Crystal	Space group	System	Theory	Result
Nb4AuIn	Cmmm	(131) surface	ML-r²SCAN+rVV10	γ_surf 2.17 J/m^2
Si(001) with a MoB overlayer	-	-	ML-DFT-r2SCAN	areal energy density of the interface 1.73 J/m^2